Machine-learning estimates for possibly hypothetical materials (not simulated directly):

When monolayer MoSi2N4 on a Ni (100) electrode is calculated with ML-r2SCAN+rVV10 with HSE06 band edges (remark: this method failed a lab check), the Schottky barrier height for electrons is 0.01 eV. We ran ML-DFT-r2SCAN on the (001) face of AlCuTeS [Cc] and found that its E_surf is 0.45 J m-2. When (Ga2O3)0.266(ZnO)0.405(WO3)0.329 glass is calculated with ML-DFT-r2SCAN (remark: a learned potential made the glass), the static relative permittivity ε_r is 10.9. We ran ML-DFT-r2SCAN on the (001) face of Ti4ON [P2/m] and found that its work function is 4.18 eV. We ran ML-DFT-r2SCAN on Co4La2Ge3As [C2/m] and found that its shear modulus of elasticity is 61 GPa. We ran an ML model of the study of adsorption in HSE06+D4 (starting from r2SCAN's structures) on the (10-11) face of copper zirconium telluride Cu2ZrTe2 [R-3m] and found that its CO adsorption energy (HSE06+D4) is -1.09 eV. We ran ML-r2SCAN and HSE06 on V5CuK4O15Br [P4] and found that its ε(0) is 10.3. We ran ML-DFT-r2SCAN on the (001) face of cesium calcium niobium oxide CsCa2Nb3O10 [P4/mmm] and found that its ionization potential (IP) is 4.39 eV. When the (123) surface of Sc3As2S [Immm] is calculated with ML-DFT-PBEsol, the work function is 3.55 eV. We ran ML-DFT-r2SCAN on the (110) surface of Na3Y8In4Cu18Au12 [I4/mmm] and found that its DFT-r2SCAN NH3 adsorption energy is -1.00 eV. We ran ML-DFT-r2SCAN on the Ba-Ca-Ir-Ga compound BaCaIrGa2 [P4/mmm] and found that its Drude plasma energy ħΩ_p is 2.95 eV. When the SrHfO3 (001)/CoAl (110) interface is calculated with ML-r2SCAN+rVV10 with HSE06 band edges, the Schottky barrier height for electrons is 2.00 eV.